Please note that all values here are machine-learned estimates of the indicated method's results, not actual calculations or measurements. Some random noise has been added.

For the binding energy (neutral pair from neutral constituents, positive if bound) of the (Pt_{C} + V_{C}) complex in diamond (carbon), estimated HSE06 yields about 9.6 eV.
Question: For an interface holding nitrogen at 12.2 atoms per nm² between Au(001) and Ta2B(101) (CuAl2 structure) (remark: this method has passed no lab check, and failed one on pairs that react), what is the relaxed separation work (lower of the values for leaving the impurity on the film or on the substrate) in estimated r2SCAN+rVV10? Answer: about 1.0 J m⁻².
For the interfacial segregation energy (energy at the preferred interface site, taking the semiconductor interior as zero) of interstitial zinc at the Si(110) face beneath a layer of RhSi (remark: an idealized interface), estimated r2SCAN yields -1.9 eV.
Estimated relaxed film-substrate work of separation for Zn(0001) on C-terminated WC(0001) (tungsten carbide structure) with carbon impurities at 5.9e14 cm⁻² where the two meet (remark: not checked against measurements) (estimated r2SCAN): about 1.3 J m⁻².
Evaluating the segregation energy (minimum dopant energy over interface sites minus its energy within the semiconductor) for carbon at an interstitial site at the buried interface of amorphous Ho2Si2O7-covered Si(100) (remark: an idealized interface; a learned potential made the glass) with estimated r2SCAN gives -0.5 eV.
What does estimated HSE06 give for the binding energy E$_{b}$ (neutral pair from neutral constituents, positive means attraction) of a complex of a W vacancy defect and the C interstitial in tungstenite (tungsten disulfide) (P6$_{3}$/mmc)? 1.8 eV.
For the bulk-to-interface segregation energy for a substitutional selenium atom at the Sn (white tin)/Ge(111) interface (remark: an idealized interface), the estimated r2SCAN value is -2.18 eV.
Property: binding energy (positive if they attract) (between neutral defects); system: substitutional W on the Ge site adjacent to substitutional Mg on the Si site in zinc-blende SiGe (an ordered alloy); estimated HSE06 value: about 0.5 eV.
The entry for interstitial ruthenium adjacent to fluorine replacing germanium in zinc blende SiGe (#216, an ordered alloy) records the estimated HSE06 pair binding energy (neutral pair from neutral constituents, > 0 is attractive) as 2.8 eV.
The value we adopt for the estimated r2SCAN energy of segregation (dopant at the optimal interface site minus dopant in the semiconductor) of an interface between Ti2Pd3 and SiGe(110) containing tellurium substituting for Si (remark: an idealized interface) is -1.41 eV.
Applied to the Co(0001)/SrO-terminated SrTiO3(001) (cubic perovskite structure) interface after the addition of boron at an areal density of 6.6 nm^-2 (remark: this method failed a lab check: a work of adhesion's change between two substrates), estimated r2SCAN+rVV10 gives the relaxed separation energy per unit area as 2.63 J m⁻².
